Machine-learning estimates for known or invented materials (not first-principles results):

ML-HSE06+SOC predicts that the SiGe (71.875% Ge)–SiGe (12.5% Ge) heterointerface on a (001) Si0.25Ge0.75 substrate (remark: this method failed a lab check) has an electron barrier from Si0.28125Ge0.71875 into Si0.875Ge0.125 of -0.57 eV.

ML-HSE06+SOC predicts that AlP/In0.125Ga0.875As0.6875P0.3125 on GaP(001) (remark: this method failed a lab check) has an electron barrier from AlP into In0.125Ga0.875As0.6875P0.3125 of 0.51 eV.

ML-HSE06+SOC predicts that the InAs–Al0.25Ga0.75As0.125Sb0.875 heterointerface on a (001) In0.4375Al0.5625As substrate (remark: this method failed a lab check) has an electron barrier from InAs into Al0.25Ga0.75As0.125Sb0.875 of 1.08 eV.

ML-HSE06+SOC predicts that the GaAsP (68.75% P)–In0.5Al0.25Ga0.25As heterointerface on a (001) In0.25Al0.75As substrate (remark: this method failed a lab check) has an electron barrier from GaAs0.3125P0.6875 into In0.5Al0.25Ga0.25As of -0.24 eV.

ML-HSE06+SOC gives AlAs0.1875P0.8125/Al0.375Ga0.625As0.3125P0.6875 on GaP(001) (remark: this method failed a lab check) an electron barrier from AlAs0.1875P0.8125 into Al0.375Ga0.625As0.3125P0.6875 of 0.39 eV.

ML-HSE06+SOC predicts that In0.125Al0.3125Ga0.5625N/In0.25Ga0.75N on GaN(0001) (remark: this method failed a lab check) has an electron barrier from In0.125Al0.3125Ga0.5625N into In0.25Ga0.75N of -0.65 eV.

ML-HSE06+SOC predicts that In0.125Al0.875As0.5Sb0.5/MgS on InP(110) (remark: this method failed a lab check) has an electron barrier from In0.125Al0.875As0.5Sb0.5 into MgS of -0.06 eV.

ML-HSE06+SOC gives the CdTe–HgMgTe (68.75% Hg) heterointerface on a (001) InP substrate (remark: this method failed a lab check) an electron barrier from CdTe into Hg0.6875Mg0.3125Te of -0.44 eV.